These calculated values have been blurred a little, so none is exact.

Here the interface separation energy for Cu(111) on V-ended V3Si(111) (A15 structure) is given by approximate r²SCAN+rVV10 as 3.60 J m-2.
This section concerns B in the W matrix (T = 600 K), whose Gibbs free energy of grain boundary segregation in approximate r²SCAN is about -3.94 eV.
As for silicon sitting on gallium or indium sites where the In0.25Ga0.75As layer meets the underlying GaAs(001) (incorporated dose: 1.56x10^14 at/cm2), the ΔE_seg (GaAs bulk → interface) with approximate r²SCAN comes out at about -0.1 eV.
System: thallium occupying germanium or silicon sites at the interface of silicon grown on (001)-oriented Si0.75Ge0.25 (incorporated dose: 0.83x10^14 at/cm2) (remark: the alloy is an ordered stand-in); functional: approximate r²SCAN; ΔE_seg (Si0.75Ge0.25 bulk → interface): 0.00 eV.
Density functional theory with approximate HSE06 puts the (-/2-) charge transition level above the VBM for the vacancy-F pair (V(Si)–F(i)) in zincblende Si0.5Ge0.5 (ordered alloy) (remark: v_Si–F_i(-1) can rearrange into a lower defect; v_Si–F_i(-2) can rearrange into a lower defect) at about 1.29 eV.
The approximate r²SCAN result for the activation barrier for 3D migration (upper bound) of Co(i) migration in LiTaO3 (lithium tantalate) (R3c, #161, rhombohedral, +1 charge state, unpaired electrons: 2) is about 0.97 eV.
The approximate r²SCAN data give the ΔE_seg (Si0.75Ge0.25 bulk → interface) for the Si0.75Ge0.25/Si(001) heterostructure with an interfacial Ge or Si atom replaced by Be (incorporated dose: 0.84x10^14 at/cm2) (remark: the alloy is an ordered stand-in) as about 0.03 eV.
The value we adopt for the approximate HSE06 (+/0) charge transition level above the VBM of the Li-S pair (LiGa–SN) in wurtzite gallium nitride (P6_3mc, #186) is 0.70 eV.
The approximate r²SCAN data give the energy change on moving the impurity from bulk germanium to the interface for S in place of Ge or Si at the interface of Ge on Si(001) (1.69×10¹⁴ per cm²) as about 0.0 eV.
[approximate HSE06] The metastable (-/2-) charge transition level below the CBM for the Mg-Mg pair (MgSc–MgSc) in cubic scandium oxide (Ia-3, #206) is 4.6 eV.
The ΔE_seg (Al0.25Ga0.75As bulk → interface) for boron sitting on aluminum or gallium sites where the Al0.25Ga0.75As layer meets the underlying GaAs(001) (incorporated dose: 1.56x10^14 at/cm2), according to approximate HSE06, is -0.01 eV.
Turning to Sb in place of As at the interface of Al0.25Ga0.75As on GaAs(001) (1.56×10¹⁴ per cm²), the approximate r²SCAN ΔE_seg (Al0.25Ga0.75As bulk → interface) amounts to -0.1 eV.
Our approximate r²SCAN estimate of the lowest total energy found for defects 3.56 Å apart minus that of the nearest pair in the -2 charge state for the Al-Al pair (AlC–AlC) in diamond (carbon) is -3.35 eV.
